NiF4 (I4/mmm, no. 139) was studied in ML-r2SCAN+rVV10, where its effective hole mass equals 4.3 mₑ.
TbO(OH) (P21/m, no. 11) was studied in ML-r²SCAN, where its effective hole mass equals 1.51 mₑ.